For Y2Te3MoSe12, the room-temperature ML-estimated static dielectric constant ε_s is 14.3.
For Yb7Ni3, the room-temperature ML-estimated volume per atom V₀ is 26 Å^3.
For TcLiO4, the room-temperature ML-estimated melting point T_m is 713 K.
For Li3Yb3Tl2F14, the room-temperature ML-estimated Young's modulus is 80 GPa.